## CaLa2NTe (space group P4/mmm)
ML-r²SCAN+rVV10 results
unscreened Drude plasma energy: 3.91 eV

## BaSrLaSc6Pd (space group P2/m)
ML-r²SCAN results
reflectance at 633 nm: 56.1 %